Estimated by a model fitted to DFT

surrogate r2SCAN predicts that interstitial Ru diffusion in tetragonal ZrO2 (q=+4) has a migration barrier of 2.53 eV.

estimated HSE06 predicts that interstitial Sc diffusion in zinc blende GaSb (q=+1) has a migration barrier of 1.31 eV.